Surrogate-model predictions

Q: What does ML-estimated r²SCAN+rVV10 give for a film of cubic ScPd₃(110) on tetragonal ZrAl₃(101)?
A: The ideal work of separation (W_sep) is 4.06 J/m².

Q: What does ML-estimated r²SCAN+rVV10 give for WC-terminated W₂C(110) with a Mg(0001) overlayer (remark: this method has passed no lab check, and failed one on pairs that react)?
A: The separation work is 2.83 J/m².

Q: What does ML-estimated r²SCAN+rVV10 give for a film of cubic LaB₆(111) on cubic BaTe(100) (remark: this method failed a lab check: work of separation)?
A: The ideal work of separation (W_sep) is 0.75 J/m².

Task: estimate the ML-estimated r²SCAN+rVV10 result for a film of MAX-phase Ti₂GaN(0001) on orthorhombic CuTe(001).
Answer: ideal work of separation (W_sep) 2.23 J/m²